Estimated by a model fitted to DFT

We ran ML-HSE06 on F_i–Se_O in theta-alumina (C2/m) (remark: shallow levels aren't counted) and found that its (+1/−1) charge transition level above the VBM is 2.44 eV. When V_Hf–Al_Hf in monoclinic hafnium oxide (P21/c) is calculated with ML-HSE06, the pair binding energy for (Al_Hf-V_Hf)^{-1} formed from Al_Hf^{-1} + V_Hf^{0} (energy cost of separating the pair) is 0.77 eV. When F_Si–Ag_C in 4H-silicon carbide is calculated with ML-HSE06, the pair binding energy for (Ag_C-F_Si)^{-1} formed from Ag_C^{-1} + F_Si^{0} (energy cost of separating the pair) is 4.43 eV.